Estimates for ideal, clean interfaces

compound; method; remark; work of separation [J/m²]
cubic AuZn(110)/tetragonal niobium phosphide (101) stack; estimated r²SCAN+rVV10; -; 2.37
strontium(111) in contact with yttrium fluoride (001); estimated r²SCAN+rVV10; this method failed a lab check: a work of adhesion's change between two substrates; 0.89
bcc lithium(100)/cubic argon(100) stack; estimated r²SCAN+rVV10; this method failed a lab check: work of separation; 0.09
hexagonal Hf5Si3(10-11)/cubic rubidium selenide (110) stack; estimated r²SCAN+rVV10; this method failed a lab check: work of separation; 1.01
Cmcm Pd3S(111) on Cmcm NbB(001); estimated r²SCAN+rVV10; -; 3.95
orthorhombic TaNi3(001)/tetragonal Hf2Ge(101) stack; estimated r²SCAN+rVV10; -; 4.15
Fm-3m TaN(100) on Pm-3n V3Ge(100); estimated r²SCAN+rVV10; -; 3.05
tetragonal molybdenum dioxide (100)/hexagonal YCu5(10-10) stack; estimated r²SCAN+rVV10; -; 2.46